# Approximate values from a learned model for materials that may not exist (not calculations)

Ba3Au3Mg (C2/m) / ML-r2SCAN / interconnect figure of merit ρλ: 31.9 ×10⁻¹⁶ Ω m²
Fr2NaVCl6 (Fm-3m) / ML-r²SCAN+U+rVV10 shifted to the HSE06 gap / photon energy at which the direct absorption coefficient reaches 1 μm⁻¹: 3.37 eV